Surrogate-model predictions

1. monoclinic hafnium oxide, Mnᵢ diffusion, net charge 0: ML-predicted r²SCAN migration barrier 2.61 eV
2. Ge in Fd-3m, Mg migration by the vacancy mechanism, diamond-cubic, on Ge's site, paired with a vacancy of Ge, charge +2: ML-predicted r²SCAN migration barrier 1.11 eV
3. fcc silver, vacancy-assisted diffusion of substitutional Na on Ag sites: surrogate r²SCAN migration barrier 0.78 eV
4. tetragonal zirconia, Hfᵢ diffusion, doubly positive: ML-HSE06 migration barrier 2.23 eV